Estimates, from a fitted model

# ML-estimated formation enthalpy [eV/atom]; ML-estimated thermal conductivity κ [W m⁻¹ K⁻¹]; ML-estimated modulus of compression [GPa]
Br5 Cs3 Sn1 (P2₁2₁2₁, #19) | -1.7 0.30 9.9
Gd0.95Sm0.05ClO | -3.4 2.4 89
F6 Hg2 Sn1 | -2.0 1.1 33.1
Cs2 O4 Te1 (Fddd, #70) | -1.6 1.2 23.9
Se17Pb4 | -0.16 0.63 25.7
Ga2 H12 O12 Sr3 | -1.8 1.5 48.6
Cu2 Mg1 O2 | -1.5 2.6 113
Al₁.₅₃HfZn₁.₄₇ | -0.44 42 107
H1 Rb1 Se1 | -0.8 1.5 13.8
Cr2 O1 | -1.1 11 190
Li6 P4 S9 | -0.9 2.3 27.1
F4 Li2 Ni1 | -2.8 3.6 68
As1 Cr1 P1 Yb1 | -0.9 3.3 90
Ba1 O4 Sm2 | -3.6 1.9 110
Tm₀.₉₆Se₀.₀₁Te₀.₉₉ | -1.6 11 66
Cs4S3 | -1.2 0.60 14.2